Machine-learning estimates for materials that may not exist.

Formula & Method & Remark & Electron barrier [eV] \\
\hline
single-layer WSe2 on a NbSe2 electrode & ML-r²SCAN+rVV10 with HSE06 band edges & this method failed a lab check & 1.85 \\
single-layer ZrNCl on a Tl(0001) electrode & ML-r²SCAN+rVV10 with HSE06 band edges & this method failed a lab check & 0.10 \\
monolayer ZrNCl on Pb(110) & ML-r²SCAN+rVV10 with HSE06 band edges & this method failed a lab check & 0.13 \\
monolayer ZrS2 on ZrSiTe & ML-r²SCAN+rVV10 with HSE06 band edges & this method failed a lab check & 0.29 \\
single-layer GeS on a Sb(01-12) electrode & ML-r²SCAN+rVV10 with HSE06 band edges & this method failed a lab check & 1.14 \\
monolayer PtTe2 on Rh(110) & ML-r²SCAN+rVV10 with HSE06 band edges & this method failed a lab check & 1.03 \\
single-layer PdSe2 on a TiN(100) electrode & ML-r²SCAN+rVV10 with HSE06 band edges & this method failed a lab check & 0.66 \\
single-layer WSSe (Se side down) on a Tl(0001) electrode & ML-r²SCAN+rVV10 with HSE06 band edges & this method failed a lab check & 0.53 \\